Output of a DFT surrogate for materials that may not exist:

[ML-HSE06] C5H10F3MoO2 in P-1, No. 2: predicted electronic band gap = 3.22 eV
[ML-HSE06] O19 Ra8 Ti6 in Imm2, No. 44: predicted electronic band gap = 0.41 eV
[ML-DD-r²SCANH with spin-orbit coupling] Au1 Bi1 P4 Si2 in I-42m, No. 121: predicted electronic band gap = 0.31 eV
[ML-GW (G0W0 from r²SCAN)] As1 In3 Mg1 Se4 in P1, No. 1: predicted electronic band gap = 2.15 eV
[ML-HSE06] Ge2 Pb1 Si9 in R3m, No. 160: predicted electronic band gap = 0.42 eV
[ML-HSE06] Ge1 O1 Rb1 Se2 Tl1 in C2/m, No. 12: predicted electronic band gap = 2.66 eV
[ML-HSE06] Ag3 Ca3 Cl6 F2 in Cmc2_1, No. 36: predicted electronic band gap = 0.00 eV
[ML-HSE06] As16 Cd3 Co1 In8 Sn4 in I-4m2, No. 119: predicted electronic band gap = 0.38 eV
[ML-HSE06] Cl8 Hf1 Zn2 in C2/m, No. 12: predicted electronic band gap = 4.80 eV
[an ML model of an optimally tuned hybrid] B1 O2 Tl1 in I-42d, No. 122: predicted electronic band gap = 3.93 eV
[ML-GW (G0W0 from r²SCAN)] As4 Ba11 Se5 in P1, No. 1: predicted electronic band gap = 1.99 eV
[ML-HSE06] La1 P3 Sc2 in P-3m1, No. 164: predicted electronic band gap = 0.00 eV